# Predictions of a model fitted to DFT for known or invented materials (not calculations)

Calculations on amorphous Si79Ag21 oxide with ML-r²SCAN+rVV10 (remark: a learned potential made the glass) yield an E-modulus of 63 GPa.

Calculations on amorphous 83SnO2·17SiO2 with ML-r²SCAN+rVV10 (remark: a learned potential made the glass) yield an E-modulus of 111 GPa.

Calculations on amorphous 80.2TiO2·19.8Y2O3 with ML-r²SCAN+rVV10 (remark: a learned potential made the glass) yield an E-modulus of 122 GPa.

Calculations on a-Si49C51 (mass density 2.279 g cm⁻³) with ML-r²SCAN+rVV10 (remark: a learned potential made the glass) yield an E-modulus of 185 GPa.